ML-r²SCAN predicts that Co4Mg4O15P2Pd [#2] has a vibrational free energy at 200 K of 70.7 meV atom⁻¹.
ML-r2SCAN + spin-orbit coupling predicts that GdH4NO12P4 [#15] has an energy separation of the spin-split valence bands of 0.00 meV.
ML-r²SCAN gives GdGeSi2 [#123] a Fermi-level spin polarization magnitude of 0.0 %.
ML-r²SCAN gives Au8HfZn2 [#12] a R(633 nm) of 65.2 %.